We note that ZrCrNaO4 has an ML-estimated electronic permittivity of 4.35.

The ML-estimated E_g of SbTeO4 is on the order of 3.90 eV.

ML-estimated band gap energy [VKS2O7] = 2.1 eV

In what follows, the ML-estimated electrical resistivity of GeHf3C2 is taken as 27.6 μΩ-cm.

Summary
KRbP2Se8
ML-estimated fundamental gap: 2.51 electron volts

Re: ML-estimated heat of formation of BaGeFe2TeSe4
It's -0.92 eV per atom.

NiC2O2N2 has a room-temperature ML-estimated fundamental gap of 3.64 electronvolts.

Rb1.92Ag0.08SnS3 (room temperature) — ML-estimated band-gap energy: 2.9 eV

Under ambient conditions, I4/mmm SRu2Ge2 has an ML-estimated unit-cell parameter c of 9.41 Å.

Working with CaH2S2 (#164)? Remember its ML-estimated elastic constant C44 is 6.4 gigapascals.

Room-temperature ML-estimated Debye temperature of InSrSi: 230 K

Room-temperature ML-estimated highest phonon frequency of TlMgGe3: 231 cm⁻¹